formula; space group; theory; predicted energy band gap [eV]
Y3Ru2Ge7; Cmmm; ML-r²SCAN; 0.00
BaSnSi3O9; P-6c2; ML-r²SCAN; 4.70